Output of a DFT surrogate for materials that may not exist (not first-principles results).

[ML-r²SCAN] Ba1 Cd1 F6 Zn1 (space group Cm, no. 8), (11-4) face, from the bulk band edges: ionization energy = 7.67 eV
[ML-r²SCAN] Li1 O4 V1 Zn1 (space group P4322, no. 95), (110) face, from the bulk band edges: ionization energy = 7.07 eV
[ML-HSE06] Ag2 Cd1 Hf1 Se2 Te2 (space group C2, no. 5), (100) face, from the bulk band edges: ionization energy = 5.56 eV
[ML-r²SCAN] Cu4 K2 Te9 Y4 (space group C2/m, no. 12), (001) face, from the bulk band edges: ionization energy = 4.26 eV
[ML-HSE06] LiCa2LaSe4 (space group Immm), (114) surface, from the bulk band edges: ionization energy = 5.31 eV
[ML-r²SCAN] BaRe2O8·H2O (space group P-1, no. 2), (100) face, from the bulk band edges: ionization energy = 8.08 eV
[ML-r²SCAN] Li1 Nb1 O6 W1 (space group Pbcn, no. 60), (010) face, from the bulk band edges: ionization energy = 8.03 eV
[ML-r2SCAN+rVV10] Pr4N2Se3 (space group P2/m), (201) surface, from the bulk band edges (remark: 4f levels left out): ionization energy = 4.59 eV
[ML-r²SCAN] Cu1 O6 S1 Sr2 (space group I4/m, no. 87), (121) face, from the bulk band edges: ionization energy = 5.99 eV
[ML-r2SCAN+rVV10] Ca2 Cd1 Sb2 (space group Cmc21, no. 36), (010) face, from the bulk band edges: ionization energy = 3.34 eV
[ML-HSE06] Mg4NbVN6 (space group I4/m), (110) surface, from the bulk band edges: ionization energy = 4.38 eV
[ML-r²SCAN] Al1 F7 Sn1 (space group P3121, no. 152), (10-12) face, from the bulk band edges: ionization energy = 11.49 eV
[ML-r2SCAN+U] CaZnSe(PO4)2(O2) (space group P-1), (112) surface, from the bulk band edges: ionization energy = 8.38 eV
[ML-HSE06] CaMg3GeN4 (space group I41/a), (001) surface, from the bulk band edges: ionization energy = 4.34 eV
[ML-HSE06] La1 N4 Re1 Sr1 (space group P-1, no. 2), (10-2) face, from the bulk band edges: ionization energy = 4.30 eV
[ML-HSE06] F6 Fe1 Mo1 (space group R-3, no. 148), (10-14) face, from the bulk band edges: ionization energy = 7.58 eV
[ML-r²SCAN] Na2 Pd1 Se2 (space group Immm, no. 71), (001) face, from the bulk band edges: ionization energy = 3.33 eV
[ML-r2SCAN+U] Co(NbO)2(PO4)2 (space group P21/c), (010) surface, from the bulk band edges: ionization energy = 6.02 eV
[ML-r²SCAN] CPN3 (space group P63/mmc), (11-24) surface, from the bulk band edges: ionization energy = 6.42 eV
[ML-HSE06] Ba2 O4 Pb2 (space group Pbam, no. 55), (100) face, from the bulk band edges: ionization energy = 5.17 eV
[ML-r²SCAN] Ba2 H1 O9 V3 (space group P21/m, no. 11), (104) face, from the bulk band edges: ionization energy = 5.04 eV
[ML-HSE06] SrSn2O3 (space group Pcca), (010) surface, from the bulk band edges: ionization energy = 5.81 eV
[ML-r²SCAN] La1 O8 Rb6 Sc1 Zn2 (space group Imm2, no. 44), (001) face, from the bulk band edges: ionization energy = 1.96 eV
[ML-r²SCAN] Cr1 Mg1 N4 Zn2 (space group I-42m, no. 121), (101) face, from the bulk band edges: ionization energy = 5.20 eV